These calculated values have been blurred a little, so none is exact.

We report the approximate r²SCAN (Ansatz, relaxing) mean segregation energy ΔE$_{seg}$ per point defect for a Σ11(113) GB in Cu with interstitial C at site 1, substitutional C at the expanded site and a vacancy at the compressed site (3× supercell) as -0.91 eV.
Note that the approximate HSE06 metastable trap level E$_t$ − E$_v$ (0/−) for the O-H pair ($\mathrm{O_{i}}$–$\mathrm{H_{i}}$) in InGaZnO$_4$ (No. 10, long-range-ordered alloy) is about 1.11 eV.
Using approximate HSE06, we find that the metastable trap depth E$_c$ − E$_t$ (2+/+) for N on O's site next to a vacancy of O in HfO2 (Pca21) (remark: a level of N_O–v_O may be missing) is about 4.30 eV.
For a largely disordered NiSc/a-ZrO$_2$ stack (remark: a learned potential made the glass), the approximate r²SCAN unrelaxed work of separation is about 4.23 J/m^2.
For the H-Cl pair ($\mathrm{H_{i}}$–$\mathrm{Cl_{O}}$) in baddeleyite (ZrO$_2$), the binding energy (neutral defects, positive if bound) expected from approximate HSE06 is about 2.19 eV.
If you need the dopant energy in bulk Al$_{0.25}$Ga$_{0.75}$N relative to bulk GaN for P in place of N at the interface of Al0.25Ga0.75N on GaN(0001) (2.85×10¹⁴ per cm²), approximate HSE06 gives 0.4 eV.
Applied to the Y-La pair (YAl–LaAl) in sapphire (Al$_2$O$_3$), approximate r²SCAN gives the trap level E$_t$ − E$_v$ (0/−) as 6.09 eV.
What does approximate PBE0 give for the trap level E$_t$ − E$_v$ (2−/3−) of the Ta-Mg pair (TaHf–MgHf) in m-HfO$_2$? 6.29 eV.
The predicted valence band offset (first layer relative to the second layer) for the Hg$_{0.3125}$Mg$_{0.6875}$S/Hg$_{0.125}$Mg$_{0.875}$S interface, (110) orientation, at the in-plane lattice constant of GaAs, using approximate HSE06+SOC, is about 0.40 eV.
When 1L-BiITe/1L-SnSe$_2$ (remark: this method failed a lab check: barrier for holes) is treated with approximate r²SCAN+rVV10 with HSE06 band edges, the valence band offset (bottom layer relative to the top layer) is -0.45 eV.
